## Sn$_2$TaNb(PO$_4$)$_6$ [R3]
ML-HSE06 results
predicted band gap: 4.87 eV

## Tl$_2$TeS$_3$ [Pnma]
ML-r2SCAN and r2SCAN+rVV10 results
static dielectric constant: 25.8

## amorphous SiO2/HfO2 with an oxide layer of 75% Pr and 25% Zr
ML-r2SCAN results
remark: a learned potential made the glass; this method failed a lab check; the HfO2 is largely crystalline
threshold shift: -0.493 V

## Ca3Mn(NiO4)2(OH)6·3H2O [P63/mmc]
ML-r2SCAN+U and HSE06 results
static dielectric constant: 8.2